Na₂Cu₆Si₃PbO₁₂ (C2/c, No. 15) by ML-r2SCAN -> effective mass (holes) 7 m_e
Ta₃Si₁₆H₁₇C₆N₆ (P4₂, No. 77) by ML-r²SCAN+rVV10 -> effective mass (holes) 2.2 m_e
LiGa₂CuHg₄Se₈ (Pm, No. 6) by ML-r²SCAN+rVV10 -> effective mass (holes) 0.8 m_e
MgS₄ (C2/c, No. 15) by ML-r²SCAN+U+rVV10 -> effective mass (holes) 1.3 m_e
Ag₂TaAsO₆ (P1̄, No. 2) by ML-r2SCAN -> effective mass (holes) 5 m_e
lutetium gallium garnet (P1, No. 1) by ML-r2SCAN -> effective mass (holes) 8 m_e
Zr₂P₄O₁₁F₆ (P2₁/m, No. 11) by ML-r²SCAN+rVV10 -> effective mass (holes) 8 m_e
SrCaV₄O₁₂ (C222₁, No. 20) by ML-r2SCAN -> effective mass (holes) 7 m_e
BaSnTe₂ (P2₁/c, No. 14) by ML-r2SCAN -> effective mass (holes) 0.7 m_e
RbLiCu₄Tc₃Br₁₈ (P2₁/c, No. 14) by ML-r²SCAN+rVV10 -> effective mass (holes) 8 m_e
Cs₂BaGeCl₆ (P2₁/c, No. 14) by ML-r²SCAN+rVV10 -> effective mass (holes) 2.6 m_e
BaSrTeSe (P2₁/c, No. 14) by ML-r²SCAN+rVV10 -> effective mass (holes) 0.8 m_e
Li(NH₃)₂Br (C2/c, No. 15) by ML-r²SCAN+rVV10 -> effective mass (holes) 5 m_e
Li₂Ca₃MgSi₂N₆ (C2/m, No. 12) by ML-r2SCAN -> effective mass (holes) 1.3 m_e
Ca₃C₃Te (Cmmm, No. 65) by ML-r2SCAN -> effective mass (holes) 0.6 m_e
Ca₄Se₃Cl₂ (C2/m, No. 12) by ML-r²SCAN+rVV10 -> effective mass (holes) 1.0 m_e
Li2Ba2Ta4O13 (I4/mmm) by ML-r2SCAN -> effective mass (holes) 2.9 m_e
RbTiO(NO₃)₃ (P2₁/c, No. 14) by ML-r²SCAN+rVV10 -> effective mass (holes) 24 m_e
ZnSbO₃F (P1̄, No. 2) by ML-r²SCAN+rVV10 -> effective mass (holes) 4 m_e
Na₄MgSn₂Se₆ (C2, No. 5) by ML-r2SCAN -> effective mass (holes) 1.7 m_e
calcium metaniobate (Pbam, No. 55) by ML-r2SCAN -> effective mass (holes) 2.6 m_e
SbCuSnTe₃ (Pccn, No. 56) by ML-r²SCAN+rVV10 -> effective mass (holes) 0.4 m_e
Na12RuXeO16 (Pm) by ML-r2SCAN -> effective mass (holes) 16 m_e
Bi₄GeS₇ (C2/m, No. 12) by ML-r²SCAN+rVV10 -> effective mass (holes) 0.7 m_e
Hf₃P₄ (I4̄3d, No. 220) by ML-r2SCAN -> effective mass (holes) 0.5 m_e
NaTlPtO₄ (Imma, No. 74) by ML-r2SCAN -> effective mass (holes) 2.3 m_e
Hg₃Se₂Br₂ (C2/m, No. 12) by ML-r²SCAN+rVV10 -> effective mass (holes) 1.1 m_e
RbLiSb₂Se₄ (Cmcm, No. 63) by ML-r²SCAN+rVV10 -> effective mass (holes) 0.6 m_e
ZrSnSiO6 (Imma) by ML-r²SCAN+rVV10 -> effective mass (holes) 1.8 m_e
CeCoH₆ (R3̄m, No. 166) by ML-r2SCAN -> effective mass (holes) 13 m_e
Ba15Na3ZnTeO7F27 (I-42m) by ML-r2SCAN -> effective mass (holes) 11 m_e
Rb3MgSiPPbS8 (P-1) by ML-r²SCAN+rVV10 -> effective mass (holes) 4 m_e